Machine-learning estimates, not calculations

ML-predicted HSE06 gives I at a site normally held by N and Cu at a site normally held by B side by side in h-BN a binding energy for Cu_B(0) + I_N(+2) → Cu_B–I_N(+2) of 2.75 eV.
estimated HSE06 gives the nearest-neighbour pair of substitutional W on the Hf site and substitutional Li on the Hf site in monoclinic HfO2 a complex binding energy, Li_Hf(0) + W_Hf(+2) → Li_Hf–W_Hf(+2) of 0.36 eV.
surrogate r2SCAN predicts that P(O) diffusing via V(O) carrying total charge +1 in Y2O3 (Ia-3) (bixbyite) has a diffusion barrier of 2.01 eV.
ML-r2SCAN gives interstitially diffusing Si carrying total charge +2 in InGaZnO4 (ordered crystalline) a kinetic barrier to long-range diffusion of 1.29 eV.
ML-HSE06 predicts that substitutional Zn on the Ga sublattice beside Sr in place of one Ga atom in β-Ga2O3 (remark: shallow levels aren't counted) has a position of the 0/-1 level above the VBM of 1.14 eV.
ML-r2SCAN predicts that Zn in interstitial configuration in the +2 charge state in Si3N4 (β-phase) has an activation energy for migration of 0.06 eV.
ML-predicted HSE06 gives Ba on Zr's site next to Sn on Zr's site in monoclinic ZrO2 a pair binding energy (Ba_Zr(+1) + Sn_Zr(0) → Ba_Zr–Sn_Zr(+1)) of 0.65 eV.
ML-predicted HSE06 gives an In_C substitution beside substitutional Cl on the Si sublattice in 3C-SiC (remark: shallow levels aren't counted) a transition level above valence band (+2/+1) of 1.21 eV.
ML-HSE06 predicts that the first-neighbour pair formed by Mg at a site normally held by Zn and the F interstitial in wurtzite ZnO (remark: shallow levels aren't counted) has a transition level above valence band (+1/0) of 0.2 eV.
surrogate HSE06 gives a vacancy left by a missing O atom adjacent to substitutional Ti on the Sn site in rutile SnO2 a binding energy (positive if they attract) (Ti_Sn(0) + v_O(0) → Ti_Sn–v_O(0)) of 0.01 eV.
surrogate HSE06 predicts that interstitial N immediately neighbouring one K atom in place of a host Ga atom in alpha-GaN (remark: shallow levels aren't counted) has a -1/-2 level below the conduction band minimum of 0.02 eV.
ML-HSE06 predicts that the 1NN complex of Si occupying one C site with Fe at an interstitial site in diamond has an energy released by the reaction Si_C(0) + Fe_i(0) → Si_C–Fe_i(0) of 0.38 eV.